ML-r2SCAN predicts that LuSi₆₃Ge₂N₇ (P-3m1) has a shear modulus of elasticity of 72 GPa.